Estimated by a model fitted to DFT

With ML-HSE06, we obtain for the N_O-Re_Hf pair in monoclinic HfO2 (remark: shallow levels aren't counted) a +2/+1 thermodynamic level below the CBM of 3.24 eV.